| Formula | Method | Remark | ΦBn [eV] |
|---|---|---|---|
| MgAu on ZnO(0001) | ML-r²SCAN with HSE06 band edges | this method failed a lab check | -0.36 |
| 6H-SiC(000-1) contacted by ZrCu5 | ML-r²SCAN with HSE06 band edges | this method failed a lab check | 1.49 |
| 3C-SiC(110) contacted by AuCu | ML-r²SCAN with HSE06 band edges | this method failed a lab check | 0.55 |
| InGaP2(001) contacted by RhGa | ML-r²SCAN with HSE06 band edges | this method failed a lab check | 0.87 |
| α-Ga2O3(0001) contacted by Mo3P | ML-r²SCAN with HSE06 band edges | this method failed a lab check | 0.90 |
| α-Ga2O3(0001) contacted by TiB | ML-r²SCAN with HSE06 band edges | this method failed a lab check | -0.14 |
| diamond(111) contacted by HfAl3 | ML-r²SCAN with HSE06 band edges | this method failed a lab check | 4.23 |
| β-Ga2O3(-201) contacted by ErSi | ML-r²SCAN with HSE06 band edges | this method failed a lab check; 4f levels left out | -0.26 |